Within ML-r²SCAN, a SiB₃/AlGaN₂ (0001̄) Schottky contact is found to have a γ_int of 0.5 J m⁻².